Machine-learning estimates, not calculations

According to estimated HSE06, a nearest-neighbor pair of a H_i interstitial and lanthanum in place of one aluminum atom in wurtzite AlN (remark: shallow levels aren't counted) has a +1/-1 level below the conduction band minimum of 2.1 eV.
According to ML-HSE06, Zn occupying one Si site adjacent to the Ag_Si substitutional defect in silicon (remark: shallow levels aren't counted) has a 0/-1 level below the conduction band minimum of 0.72 eV.
At the surrogate HSE06 level, the nearest-neighbour configuration of O at an interstitial site and As occupying one S site in bulk 2H-WS2 (remark: shallow levels aren't counted) shows an energy of the 0/-1 transition below the conduction band bottom of 1.08 eV.
At the ML-HSE06 level, tin substituting for zinc paired with strontium substituting for zinc in zinc-blende ZnTe (remark: shallow levels aren't counted) shows a +2/0 transition level relative to the CBM (downward) of 1.27 eV.
At the ML-estimated HSE06 level, Si on O's site next to interstitial Li in β-Ga2O3 (remark: shallow levels aren't counted) shows a charge transition level (+1/-1) below the conduction band minimum of 0.97 eV.
At the ML-HSE06 level, a Si_B substitution beside a Cl atom occupying a N site in bulk hexagonal BN (remark: shallow levels aren't counted) shows a +1/-1 level below the conduction band minimum of 0.76 eV.
At the estimated HSE06 level, Si at a Sb site next to a Cl interstitial in zinc-blende GaSb (remark: shallow levels aren't counted) shows a CBM-referenced depth of ε(0/-2) of 0.05 eV.
At the surrogate HSE06 level, Ba on Zr's site next to Y on Zr's site in Hf0.5Zr0.5O2 in hafnia's polar orthorhombic form, with Hf and Zr in alternate (001) planes (remark: shallow levels aren't counted) shows a +2/+1 transition level relative to the CBM (downward) of 5.15 eV.
At the ML-HSE06 level, Nb on W's site next to interstitial C in 2H-WSe2 (remark: shallow levels aren't counted) shows a 0/-1 transition level relative to the CBM (downward) of 0.04 eV.
According to estimated HSE06, a complex of C in place of one O atom and Sc replacing a Si atom in low quartz (SiO2) (remark: shallow levels aren't counted) has a ε(-1/-2) measured down from the conduction band edge of 2.18 eV.
According to ML-estimated HSE06, C substituting for O and Na occupying one Hf site on neighbouring sites in monoclinic HfO2 (remark: shallow levels aren't counted) has a -2/-3 transition level relative to the CBM (downward) of 1.64 eV.
At the estimated HSE06 level, a complex of Cd in place of one In atom and S on the O site in bixbyite In2O3 (remark: shallow levels aren't counted) shows a transition level below conduction band (+5/+3) of 1.49 eV.
At the surrogate HSE06 level, the Te_N-Y_Si pair in orthorhombic Si2N2O (remark: shallow levels aren't counted) shows a E_C − ε(+2/+1) of 5.82 eV.
At the surrogate HSE06 level, the Cl_O-Fe_Al complex in α-Al2O3 (remark: shallow levels aren't counted) shows a ε(+1/0) measured down from the conduction band edge of 4.52 eV.
According to ML-HSE06, the nearest-neighbour pair of C at an interstitial site and Sb substituting for Sn in rutile SnO2 (remark: shallow levels aren't counted) has a +3/+1 transition level relative to the CBM (downward) of 0.68 eV.